Surrogate-model predictions for possibly hypothetical materials (not first-principles results):

Ca12Cu6In (space group Im-3) was studied in ML-r2SCAN, where its LSPR quality factor −ε′/ε″ (λ = 633 nm) equals 0.68.
orthorhombic Rh₂₀Ru₃ZnMg₆C₁₈ (space group Immm, no. 71) was studied in ML-r2SCAN, where its LSPR quality factor −ε′/ε″ (λ = 633 nm) equals 0.00.
Within ML-r2SCAN, Pd2PtCu3 (space group Cmmm) is found to have a LSPR quality factor −ε′/ε″ (λ = 633 nm) of 0.52.
BaFZn (space group P4/nmm) was studied in ML-r²SCAN+rVV10, where its LSPR quality factor −ε′/ε″ (λ = 633 nm) equals 0.26.
Within ML-r2SCAN, tetragonal Bi₃IrSr₂As₄ (space group P4̄m2, no. 115) is found to have a LSPR quality factor −ε′/ε″ (λ = 633 nm) of 0.11.
Within ML-r2SCAN, tetragonal Sc₂SbAg (space group P4/mmm, no. 123) is found to have a LSPR quality factor −ε′/ε″ (λ = 633 nm) of 0.01.
Within ML-r2SCAN, tetragonal PdNiP₂ (space group P4/mmm, no. 123) is found to have a LSPR quality factor −ε′/ε″ (λ = 633 nm) of 0.40.
orthorhombic Ir₉Sn₂Co₅Mn₄Y (space group Cmc2₁, no. 36) was studied in ML-r2SCAN, where its LSPR quality factor −ε′/ε″ (λ = 633 nm) equals 0.00.
orthorhombic Mn₂AgSr (space group Cmcm, no. 63) was studied in ML-r2SCAN, where its LSPR quality factor −ε′/ε″ (λ = 633 nm) equals 0.32.
Within ML-r2SCAN, BaTi2Ga3 (space group Cmcm) is found to have a LSPR quality factor −ε′/ε″ (λ = 633 nm) of 0.02.
tetragonal Ga₂PdCo (space group P4/mmm, no. 123) was studied in ML-r2SCAN, where its LSPR quality factor −ε′/ε″ (λ = 633 nm) equals 0.04.
tetragonal W₄NbMn₅ (space group P4/mmm, no. 123) was studied in ML-r2SCAN, where its LSPR quality factor −ε′/ε″ (λ = 633 nm) equals 0.03.